Rough figures, taken from calculations and perturbed at random.

The approximate hybrid DFT (HSE06) value of the charge-state transition level (0/−2) referenced to the VBM for a pair made of a P dopant on a Si site and an interstitial H atom in quartz (silica) (P3221) (remark: the host may rearrange around P_Si–H_i(-2)) is 6.88 eV.
Note that the approximate DFT (r2SCAN) charge-state transition level (+1/−1) referenced to the VBM for a pair made of substitutional Ge and an interstitial H atom in silicon is about 0.84 eV.
In approximate hybrid DFT (HSE06), the charge-state transition level (+1/0) referenced to the VBM associated with Zr on Al's site next to interstitial N in wurtzite AlN (P63mc) is 2.0 eV.
For a pair made of substitutional In and an interstitial C atom in silicon, the charge-state transition level (0/−1) referenced to the VBM expected from approximate DFT (r2SCAN) is about 0.37 eV.
Within approximate DFT (r2SCAN), the charge-state transition level (−1/−2) referenced to the VBM for C on O's site next to a vacancy of O in alpha-Al2O3 (R-3c) (remark: the host may rearrange around C_O–v_O(-2)) comes to about 4.68 eV.
The entry for a pair made of a Mg dopant on a Si site and a missing O atom in α-quartz silica (P3221) records the approximate hybrid DFT (HSE06) charge-state transition level (−1/−2) referenced to the VBM as about 5.2 eV.
For a pair made of a Ge dopant on a Si site and a N dopant on an O site in alpha-quartz silica, the charge-state transition level (+1/0) referenced to the VBM at the approximate DFT (r2SCAN) level of theory is about 0.47 eV.
Evaluating the charge-state transition level (+4/+2) referenced to the VBM for a pair made of a N dopant on an O site and a N dopant on an O site in anatase titanium dioxide (I41/amd) (remark: a level of N_O–N_O may be missing) with approximate hybrid DFT (HSE06) gives 2.42 eV.
When a pair made of an Al dopant on a Zr site and an Y dopant on a Zr site in monoclinic zirconium dioxide (P21/c) (remark: the host may rearrange around Al_Zr–Y_Zr(0)) is treated with approximate DFT (r2SCAN), the charge-state transition level (0/−2) referenced to the VBM is about 0.47 eV.
For a system consisting of a pair made of an As dopant on a Si site and a Ti dopant on a Si site in 4H-silicon carbide (P63mc), the approximate DFT (r2SCAN) charge-state transition level (+1/0) referenced to the VBM is about 1.7 eV.
The approximate hybrid DFT (HSE06) functional places the charge-state transition level (+2/0) referenced to the VBM for a pair made of an In dopant on a Zn site and an interstitial H atom in zinc oxide at about 2.66 eV.
In approximate PBE0, the charge-state transition level (+2/+1) referenced to the VBM associated with a pair made of a Ga dopant on an Al site and an interstitial Cu atom in alpha-aluminum oxide (R-3c) is 2.93 eV.
